These calculated values have been blurred a little, so none is exact

hafnium oxide (HfO2) (space group Pca2_1), La(Hf)–Sc(Hf) by approximate HSE06 hybrid DFT (remark: the host may rearrange around La_Hf–Sc_Hf(0)) -> pairing energy (La(Hf)^× + Sc(Hf)^× → (La(Hf)–Sc(Hf))^×, energy cost of separating the pair) 1.04 eV
4H-silicon carbide, Ge(Si)–O(i) by approximate HSE06 hybrid DFT -> pairing energy (Ge(Si)^× + O(i)′′ → (Ge(Si)–O(i))′′, energy cost of separating the pair) -0.19 eV
monoclinic ZrO2 (space group P21/c), Al on Zr's site next to C on O's site by approximate HSE06 hybrid DFT -> pairing energy (Al(Zr)′ + C(O)^•• → (Al(Zr)–C(O))^•, energy cost of separating the pair) 2.22 eV